Machine-learning estimates:

Within an ML model of the study of adsorption in HSE06+D4 (starting from r2SCAN+rVV10's structures), the (130) face of Hf4SiC2 (Cmcm) is found to have an E_ads(H) from HSE06+D4 of -1.53 eV. Within ML-RPBE, the (20-1) face of Hf2Co (C2/m) is found to have a H adsorption energy (RPBE) of -0.89 eV. The (0001) surface of Sc4Ni2IrZn (R-3m) was studied in an ML model of the study of adsorption in HSE06+D4 (starting from r2SCAN's structures), where its E_ads(H) from HSE06+D4 equals -0.91 eV. The (100) face of ordered Zr0.75Hf0.25N (Cmmm) was studied in an ML model of the study of adsorption in HSE06+D4 (starting from r2SCAN+rVV10's structures), where its E_ads(H) from HSE06+D4 equals -0.52 eV. The (021) face of ScPtGe (Pnma) was studied in an ML model of the study of adsorption in HSE06 (starting from r2SCAN's structures), where its ΔE_H* (HSE06) equals -0.50 eV. Within an ML model of the study of adsorption in HSE06+D4 (starting from r2SCAN+rVV10's structures), the (10-14) face of ordered GeS0.5Se0.5 (R-3m) is found to have an E_ads(S) from HSE06+D4 of 0.32 eV. The (100) face of Mg9Rh4Cu5Sb9 (I-4m2) was studied in ML-r2SCAN, where its r²SCAN ΔE_ads(H) equals -0.45 eV. Within ML-RPBE, the (103) face of Ba4P2O (I4/mmm) is found to have a H adsorption energy (RPBE) of -0.03 eV. The (0001) face of LiV5Cu3 (P-3m1) was studied in ML-RPBE, where its O adsorption energy (RPBE) equals -0.15 eV. The (101) face of Ir2TlGa (I4/mmm) was studied in ML-RPBE, where its S adsorption energy (RPBE) equals -1.09 eV. The (215) surface of ZrIn3 (I4/mmm) was studied in ML-RPBE, where its H adsorption energy (RPBE) equals -0.10 eV. The (110) surface of SmSc2Pb (Fm-3m) was studied in ML-RPBE, where its ΔE_CH3* (RPBE) equals -0.03 eV. The (011) face of BaSrHgGe (Imma) was studied in ML-r2SCAN, where its r²SCAN ΔE_ads(C) equals 3.54 eV. The (11-2) face of Tb2Sc2SnHfO (C2/m) was studied in an ML model of the study of adsorption in HSE06 (starting from r2SCAN's structures), where its energy of adsorption of CO from the Heyd–Scuseria–Ernzerhof (HSE06) functional equals -3.19 eV. The (210) face of Ti5Se4 (I4/m) was studied in ML-RPBE, where its H adsorption energy (RPBE) equals -0.19 eV. The (01-12) face of Ta7Ru6Pd8 (R-3m) was studied in ML-RPBE, where its N adsorption energy (RPBE) equals -1.32 eV.